Surrogate-model predictions

## NaCl(100) [Fm-3m] covered by NiSb2(010) [Pnnm]
ML-predicted r2SCAN+rVV10 results
remark: this method failed a lab check: work of separation
work of separation: 0.2 J/m²